Machine-learning estimates for materials that may not exist.

In(101) in contact with CuAlO2(01−12) | ML-r2SCAN+rVV10 with HSE06 band edges | electron injection barrier 1.35 eV
TiN(001) in contact with K-ended KMgF3(001) | ML-r2SCAN+rVV10 with HSE06 band edges | electron injection barrier 3.04 eV
Cd(0001) in contact with Si2N2O(110) | ML-r2SCAN+rVV10 with HSE06 band edges | electron injection barrier 4.12 eV
Ir(001) on BP(110) (zinc blende structure) | ML-r2SCAN+rVV10 with HSE06 band edges | electron injection barrier 1.48 eV
V(110) on BaWO4(101) (scheelite structure) | ML-r2SCAN+rVV10 with HSE06 band edges | electron injection barrier 1.13 eV
Tl(0001) in contact with WO3(001) | ML-r2SCAN+rVV10 with HSE06 band edges | electron injection barrier 0.28 eV
Al(001) in contact with LaScO3(010) | ML-r2SCAN+rVV10 with HSE06 band edges | electron injection barrier 2.15 eV
CoAl(110) in contact with MgWO4(−111) | ML-r2SCAN+rVV10 with HSE06 band edges | electron injection barrier 0.79 eV
In(101) on TiO2-ended SrTiO3(001) (cubic perovskite structure) | ML-r2SCAN+rVV10 with HSE06 band edges | electron injection barrier 0.10 eV
Rh(001) in contact with Y2SiO5(−111) | ML-r2SCAN+rVV10 with HSE06 band edges | electron injection barrier 3.35 eV
Ir(111) in contact with LiTaO3(10−10) | ML-r2SCAN+rVV10 with HSE06 band edges | electron injection barrier 1.98 eV
Pb(111) in contact with MgSiN2(100) | ML-r2SCAN+rVV10 with HSE06 band edges | electron injection barrier 3.25 eV